KNb0.5Sb0.5O3/LaGa0.25Sc0.75O3 on Ba0.5Pb0.5TiO3(001) by an ML model of a dielectric-dependent hybrid + SOC (remark: this method failed a lab check) → valence-band edge of the first layer above that of the second layer -0.45 eV
ZnBe4Te5 in R3m, Au interstitial defect by an ML model of the study of a defect (r2SCAN, against HSE06's band edges) (remark: further charges may be stable) → ΔHf of the defect at EF = E_VBM + Eg/2 in its most favorable growth limit 2.14 eV
Ba2GeTe2S2 in P21/m, (10-1) surface by ML-r2SCAN+rVV10 → surface energy 0.37 J m⁻²
ScHfN2 in R-3m, neutral missing Sc atom, Sc-rich by ML-r²SCAN → formation energy E_f 3.87 eV
In in Pt at 800 K by ML-r²SCAN → grain-boundary segregation free energy ΔG_seg -0.16 eV
Pt in Fm-3m, dilute Cu solute by ML-r²SCAN → solution energy relative to the elemental solute -0.45 eV
Ga2Cu2Te3Se7 in P42/mmc, (101) surface by ML-r2SCAN+rVV10 → IP 5.16 eV
P63mc BeO(10-10) on P42/mnm SnO2(100), fit 2 by ML-r2SCAN+rVV10 with HSE06 band edges → valence-band edge of the film above that of the substrate 0.25 eV
InAs0.0625P0.9375/Zn0.25Cd0.3125Mg0.4375Se on In0.25Al0.75As0.5Sb0.5(001) by ML-HSE06 + SOC (remark: this method failed a lab check) → valence-band edge of the first layer above that of the second layer 0.80 eV
glassy In29Ga29Ta26S16 by ML-r2SCAN+rVV10 (remark: a learned potential made the glass) → energy of formation ΔEf -0.16 eV/atom
Ca2Zn2(CN2)N2 in Pnma by ML-HSE06 (remark: without LO-TO splitting) → highest phonon wavenumber at q = 0 (without LO–TO splitting) 2119 cm⁻¹
CsCu2VS4 in Ama2, Mo substituting for vanadium by ML-r2SCAN with HSE06 band edges (remark: further charges may be stable) → (0/+) thermodynamic transition level above the valence band edge 1.29 eV
amorphous As70Sc18Ti6Sr6 oxide by an ML model of a learned potential → ρ_mass 3.70 g cm⁻³
Y0.5Bi0.5Sc0.5In0.5O3/BaSn0.25Ge0.75O3, strained to AgTaO3 (001) by an ML model of a dielectric-dependent hybrid + SOC (remark: this method failed a lab check) → valence-band edge of the first layer above that of the second layer 1.02 eV
YNbSnPt2O10 in C2/m, (100) surface, from the bulk band edges by ML-HSE06 → IP 6.90 eV
glassy 45.9TiO2–36.5SiO2–17.6P2O5 (mol%) by ML-r2SCAN+rVV10 (remark: a learned potential made the glass) → energy of formation ΔEf -2.89 eV/atom